Estimates, from a fitted model

ML-estimated band gap [eV]:
Rb2DyV3O9, 1.57
Ba4Sb3BrO8, 3.14
La0.8Y1.2Zr2O7, 4.96
Rb2IrBr6, 1.49
BaSnAg2O4 (No. 121), 1.95
SH6Cl2O5 (No. 14), 7.10
MgGa2SiO6, 6.13
Br0.98CsI2.02, 2.12
Ca2MgP2 (No. 36), 2.10
GdP0.04N0.96 (No. 225), 1.24
Ca0.25Sr0.75SnN2, 2.02
Eu3Gd4Mg3Ge3S18, 2.15
Mg1.8Ba0.2SiO4, 7.73
RbYGeS4, 3.19
K2SnAs2S5.5Se0.5, 1.85
Rb4Tl9(PS3)4, 2.34